At the ML-r2SCAN, against HSE06's band edges level, In on Ge's site in MgGeO3 (space group R-3) shows a deepest defect level measured from the nearest band edge of 1.55 eV.
At the ML-r2SCAN+rVV10 level, Ba(110) on NiSi2(110) (fluorite structure) (remark: this method failed a lab check) shows a work of adhesion W$_{ad}$ (at most 2γ_metal) of 0.80 J m-2.
At the ML-r2SCAN meta-GGA level, Ba$_7$Y$_2$Ga$_6$C$_{38}$ (space group P$\bar{3}$m1) shows a C$_{12}$ of 64 GPa.
At the ML-r2SCAN+rVV10 level, the neutral Va$_\text{Se}$ defect in ErGaTeSe (space group P2/c) (remark: 4f moments left out) shows a M$_{tot}$(with vacancy) − M$_{tot}$(pristine) of 0.000 μ_B.
According to ML-r2SCAN+U, SrCaMg2V4Zn2O16 (space group P-3) has a hole effective mass along [001] of 5.7 mₑ.
At the ML-r2SCAN meta-GGA level, Pd4HfSb3 (space group Imm2) shows an imaginary part of the interband dielectric function at 0.75 eV of 42.9.
At the ML-r2SCAN meta-GGA level, CaIn4Sn4 (space group I4/mmm) shows an imaginary part of the interband dielectric function at 5 eV of 2.21.
According to ML-r2SCAN meta-GGA, KAg$_3$S$_2$ (space group Fd$\bar{3}$m) has a vibrational Helmholtz free energy at 200 K of -19.1 meV atom⁻¹.
At the ML-r2SCAN+rVV10 level, Ba$_9$Sn$_2$P$_8$ (space group C2/c) shows an energy separation ΔE to the next valence band of 0.005 eV.
At the ML-r2SCAN meta-GGA level, AgInSbS$_4$ (space group Imma) shows a small-sphere absorption in water over the 700–1350 nm range of 2.83 μm²/μm³.
According to ML-r2SCAN meta-GGA, Ac$_3$S$_4$ (space group C2/m) has a C$_{44}$ of 25.9 GPa.
According to ML-r2SCAN meta-GGA, CdZnGeSe4 (space group I-4) has a valence band DOS mass of 1.73 mₑ.
According to ML-r2SCAN meta-GGA, Mo$_2$RuPd (space group P4/mmm) has a lowest plasmon frequency of 10.8 eV.
According to ML-r2SCAN meta-GGA, Ca4Mg2V15Sn3 (space group C2/m) (remark: probably metallic, and in good metals electrons carry most of the heat) has a glass limit of κ$_{lat}$ of 0.795 W/m-K.
At the ML-r2SCAN+rVV10 level, Pd$_2$Ru$_3$Si (space group P6$_3$/mmc) shows a magnetic polarization J of 0.034 T.
At the ML-r2SCAN meta-GGA level, YZnGa2 (space group P4/mmm) shows an unscreened free-carrier plasma energy ħω_p of 6.08 eV.